Machine-learning estimates, not calculations

film of C15 MgCu$_2$(100) on orthorhombic NiSi(011)
functional: ML-predicted r2SCAN+rVV10
work of separation: 2.86 J/m²

film of L12 CuAu$_3$(110) on orthorhombic ZrGe$_2$(021)
functional: ML-predicted r2SCAN+rVV10
work of separation: 2.15 J/m²

Re(0001) on a quartz-structured GeO$_2$(0001) substrate
functional: ML-predicted r2SCAN+rVV10
remark: this method failed a lab check: a work of adhesion's change between two substrates
work of separation: 0.67 J/m²

film of zinc-blende BeTe(110) on cubic MgAl$_2$O$_4$(110)
functional: ML-predicted r2SCAN+rVV10
work of separation: 1.46 J/m²

film of fcc Ni(111) on orthorhombic SrN$_6$(011)
functional: ML-predicted r2SCAN+rVV10
remark: this method failed a lab check: work of separation
work of separation: 0.68 J/m²

C2/m Pt3Si(10-1) on Cmcm Hf3AlN(001)
functional: ML-predicted r2SCAN+rVV10
work of separation: 4.35 J/m²

film of orthorhombic IrGe(001) on oP$_{10}$-CrB$_4$(101)
functional: ML-predicted r2SCAN+rVV10
work of separation: 2.82 J/m²

Fm-3m LaH2(111) on P-6m2 WC(10-11)
functional: ML-predicted r2SCAN+rVV10
work of separation: 2.55 J/m²